Estimates, from a fitted model

Columns: ML-estimated lattice parameter a [ångströms]; ML-estimated coefficient of thermal conductivity [W/(m K)]
LuIr3C2 [P6/mmm] | 4.865 13.3
BaHfP₂ [R-3m, rhombohedral] | 4.176 2.33
K₃Rb₃Cr₂F₁₂ [Ia-3d, cubic] | 9.90 1.20
Sm₃InP [Pm-3m, cubic] | 5.177 15.4
NdHCl [P4/nmm, tetragonal] | 3.995 3.45
EuCo₀.₉₅Ni₁.₀₅Sb₂ [I4/mmm, tetragonal] | 4.521 10.3
Sr₂NaOsO₆ [I4/m, tetragonal] | 6.52 1.94
Ba₂SSeO₆ [Fm-3m, cubic] | 7.86 1.39
CaLi₂Mg₂Si₂ [R-3m, rhombohedral] | 4.806 2.47
LiLuO₂ [I4₁/amd, tetragonal] | 4.670 6.1
Nd₈.₉₂IrCd₄.₀₈ [P6₃/mmc, hexagonal] | 10.39 2.23
Mn₅Al₂ [R-3m, rhombohedral] | 4.776 11.6
Ir₀.₁₈Cr₀.₈₂O₂ [P4₂/mnm, tetragonal] | 4.606 10.9
K₃ScAs₂O₈ [P-3m1, trigonal] | 5.657 2.33
Cs2Te2Se3O16 [P-421m] | 7.68 1.52
Mn₆TbGaGe₅ [P6/mmm, hexagonal] | 5.078 3.92
MnC2S4 [Fd-3m] | 10.62 3.02
InSi [Pm-3m] | 4.075 41.0
Li₂AlAu [F-43m, cubic] | 6.145 88
Na₃BiF₆ [P-31c, trigonal] | 7.42 1.22
TiBa₄Sb₄ [P-43n, cubic] | 11.72 0.93
K₂TeF₄O₂ [I4/mmm, tetragonal] | 6.165 1.15
Al₃Ca₅F₁₉ [I4cm, tetragonal] | 7.68 3.20
SrSb10Ir2Rh4 [Im-3] | 9.19 2.56
Na₂SrGeSe₄ [R3c, rhombohedral] | 8.47 0.96
Gd₂Ge₃Ni₆ [P-62m, hexagonal] | 6.93 10.2
Cs₃Zr₂F₉ [P6₃/mmc, hexagonal] | 6.50 1.06
Tm₃Ni₁₁As₄ [P6/mmm, hexagonal] | 6.139 10.3
ScPd₂ [Fm-3m, cubic] | 6.57 34.4
GaH₃Se₃ [P6₃/m, hexagonal] | 9.58 1.67
Y2SeO2 [P-3m1] | 3.806 8.0
TbSi3Cu [I4mm] | 4.075 25.1